AlN(11-20)/CsN3(100) heterointerface
functional: ML-r2SCAN+rVV10 with HSE06 band edges
valence band offset (AlN relative to CsN3): 0.80 eV